Estimates from a network trained on simulations for real and hypothetical materials

## cubic Mo2Ti (Fd-3m)
ML-r2SCAN meta-GGA results
remark: without LO-TO splitting
highest phonon wavenumber at q = 0 (without LO–TO splitting): 341 cm⁻¹

## monoclinic K3ErS3O12 (Pc)
ML-r2SCAN meta-GGA results
conduction-band effective mass: 0.6 m0